CuB2As3 (Imm2) by ML-r2SCAN => absorption of a small sphere in water (700 to 1350 nm) 4.5 μm²/μm³
Ba2Al7 (P-3m1) by ML-r2SCAN => absorption of a small sphere in water (700 to 1350 nm) 4.1 μm²/μm³
Y4ZrTe2Ni (P2/m) by ML-r²SCAN+rVV10 => absorption of a small sphere in water (700 to 1350 nm) 9 μm²/μm³
MoZn2Al5 (P3) by ML-r2SCAN => absorption of a small sphere in water (700 to 1350 nm) 3.6 μm²/μm³
HfIr2Pd6Au3 (I-4m2) by ML-r2SCAN => absorption of a small sphere in water (700 to 1350 nm) 3.4 μm²/μm³
Sc6CoSb2 (P-62m) by ML-r2SCAN => absorption of a small sphere in water (700 to 1350 nm) 6.2 μm²/μm³
Sr3Au3Al2 (Cmcm) by ML-r2SCAN => absorption of a small sphere in water (700 to 1350 nm) 5.8 μm²/μm³
BaMg8Ga2Pd (R3) by ML-r2SCAN => absorption of a small sphere in water (700 to 1350 nm) 3.7 μm²/μm³